## NbTlO$_{4}$ [No. 13]
ML-r2SCAN results
electron effective mass m*: 1.01 m_0

## melt-quenched amorphous Ge$_{54}$P$_{19}$Se$_{27}$ (at.%)
ML-r2SCAN+rVV10 results
remark: a learned potential made the glass
energy of formation from the elements: 0.03 eV atom⁻¹

## Cu(001) deposited on rock salt-structured CaO(001)
ML-r2SCAN+rVV10 results
remark: this method failed a lab check
work of separation (WoS): 0.88 J m⁻²

## triclinic bikitaite (LiAlSi$_{2}$O$_{6}$·H$_{2}$O)
ML-r2SCAN results
high-frequency dielectric constant ε$_{∞}$ (r2SCAN): 2.30